Estimates, from a fitted model

Table. ML-estimated high-frequency relative permittivity.
dicesium selenide | 3.83
iron aluminum oxide (FeAl₂O₃) | 4.15
BS₀.₈Se₀.₂ | 6.2
ZnCu₂SnSe₃.₇S₀.₃ (I4̄, tetragonal) | 8.7
GaBrO | 3.44
Er₂PrBrO₄ | 3.93
FeBaB₂S₅ (P2₁/c, monoclinic) | 5.1
Mg6HfO8 | 3.16
cerium zinc gallium sulfide (Ce₂Zn₃Ga₆S₁₅) | 5.3
Mn₂S₀.₀₅Se₀.₉₅O₆ | 3.84
rubidium cesium iodide (Rb₀.₆Cs₀.₄I) | 2.79
InGaCaO4 | 3.54
phosphorus(III) fluoride | 1.89
magnesium methanide | 7.7
Bi₀.₅₂Sb₁.₄₈Se₃ | 17.0
TaHO₃ | 4.87
zinc chloride (ZnCl) (Fm3̄m, cubic) | 3.96
Fe₇MgCaLiO₁₃ | 5.00
beryllium cadmium arsenide (BeCd₂As₂) (I4/mmm, tetragonal) | 13.3
cesium sodium nickel fluoride (Cs₂Na₃Ni₅F₁₅) | 2.14
zinc silicide (Zn₂Si) | 15.8
lanthanum chromium sulfide (La₂CrS₆) | 8.4
Sn₆BeSb₆Te₁₂Se₄ | 28.8
Sn₃FeScTe₉O₂₇ | 4.20
potassium niobium molybdenum oxide (K₄Nb₂MoO₁₀) | 3.22
YB₃F₁₂ | 1.74
Si₀.₄Ge₀.₆Bi₁₂O₂₀ | 5.8
strontium magnesium phosphide (SrMg₂P₂) (P3̄m1, trigonal) | 6.9
calcium strontium antimonide (CaSr₂Sb₂) | 7.8
Rb2Ba3S4 (Fmmm) | 3.88
Ge₃Sb₄S₁₂ | 7.8
lead tin selenide (Pb₀.₄₃Sn₀.₅₇Se) | 26.6